Estimates, from a fitted model

Columns: ML-estimated band gap [eV]; ML-estimated shear modulus [GPa]
K$_4$Be$_{0.99}$Mg$_{0.01}$P$_2$ is 1.8 8.3
P-1 SbV$_4$HS$_{12}$ is 0.9 13.7
Te$_2$GeCu is 0.63 19.9
KTlCl$_{3.9}$Br$_{0.1}$ is 3.3 5.0
P-43m LiNa3TiSe4 is 2.4 8.0
RbNb4AlS2O18 is 3.4 41.4
YFe$_{0.95}$Mg$_{0.05}$O$_3$ is 2.2 83
Pmn2$_1$ MnAg$_2$GeS$_4$ is 2.3 17.2
NaSrMgB$_2$H$_{11}$ is 5.6 19.5
Li$_2$TeSeO$_6$ is 4.3 32.2
P-42$_1$m CaSe$_3$ is 1.5 21.0
Ba$_{0.6}$Sr$_{0.4}$O is 4.6 43.1
Im-3 CeGe4As12 is 0.65 33.8
Na$_2$SiP$_2$ is 2.0 16.8
Be$_{1.92}$Cd$_{0.08}$AgAlS$_4$ is 3.7 36.6
VZn$_2$TmO$_6$ is 2.9 49.3
NaGeO$_2$ is 4.0 31.1
Bi$_2$Mo(CaO$_2$)$_6$ is 3.0 42.8
Cl8Cs2Hg3 is 3.8 7.2
NiW2O6 is 1.5 86
Al$_{0.6}$Zn$_{0.4}$Sb$_{0.45}$Te$_{0.55}$ is 1.9 25.5
CeKS$_4$ is 2.1 18.1
Tl$_2$Mn$_3$Se$_4$ is 1.5 16.1
Li$_{0.6}$Na$_{2.4}$SeH is 3.6 21.4
Rb$_2$AgBi$_{0.1}$Sb$_{0.9}$I$_6$ is 1.7 7.3
I-4 BeGa$_2$Se$_4$ is 3.0 31.7
NaZnPS$_4$ is 3.4 12.7
Rb$_3$CoS$_3$ is 1.8 9.0
Al$_4$S$_3$ is 1.8 33.8
HoTeP is 0.66 41.1
PbICl is 3.1 10.1
RbTaSe2.4Te0.6 is 0.63 13.1